Machine-learning estimates, not calculations

{"compound": "Hf2Ge(101)/ZrSiO4(110) junction", "method": "estimated r2SCAN+rVV10", "remark": "this method failed a lab check: work of separation", "work of separation [J/m²]": 1.34}
{"compound": "Zr5Te4(110)/WN(10-10) junction", "method": "estimated r2SCAN+rVV10", "work of separation [J/m²]": 1.44}
{"compound": "TmAu(110)/tetragonal GeO2(110) junction", "method": "estimated r2SCAN+rVV10", "remark": "this method failed a lab check: work of separation", "work of separation [J/m²]": 2.41}
{"compound": "Ca2Ga2O5(110)/KF(100) junction", "method": "estimated r2SCAN+rVV10", "work of separation [J/m²]": 0.53}
{"compound": "Fm-3m Ni(100) on Pm-3n Mo3Si(111)", "method": "estimated r2SCAN+rVV10", "work of separation [J/m²]": 4.48}
{"compound": "HoTl(110)/YIr2(110) junction", "method": "estimated r2SCAN+rVV10", "work of separation [J/m²]": 3.58}
{"compound": "Bi2TeO6(010)/Ba4Sb2O(001) junction", "method": "estimated r2SCAN+rVV10", "work of separation [J/m²]": 1.3}
{"compound": "Cu(111)/Rh2P(111) junction", "method": "estimated r2SCAN+rVV10", "work of separation [J/m²]": 2.73}